Task: estimate the ML model of the study of adsorption in HSE06 (starting from r2SCAN's structures) result for the (001) surface of KNb3O8 (Pmmn).
Answer: ΔE_H* (HSE06) 0.67 eV